Estimates for ideal, clean interfaces

Formula, Theory, Remark, Work of separation [J/m²]
ScPt(110) on Zr5Al3C(10-10), ML-r2SCAN+rVV10, -, 3.2
SrPd2(100) on SrHfO3(010), ML-r2SCAN+rVV10, this method failed a lab check: work of separation, 1.5
TmMg(100) on Cu2CdGeTe4(001), ML-r2SCAN+rVV10, this method failed a lab check: work of separation, 2.5
Pd(001) in contact with CoSi(110), ML-r2SCAN+rVV10, "this method has passed no lab check, and failed one on pairs that react", 3.9
V3Si(100) on TiGa3(101), ML-r2SCAN+rVV10, -, 3.6
Cu(100) on Li3P(0001), ML-r2SCAN+rVV10, this method failed a lab check: work of separation, 1.2
Sr(111) in contact with LaScO3(001), ML-r2SCAN+rVV10, this method failed a lab check: a work of adhesion's change between two substrates, 0.8
PdGe(101) on LaNi2(111), ML-r2SCAN+rVV10, -, 2.5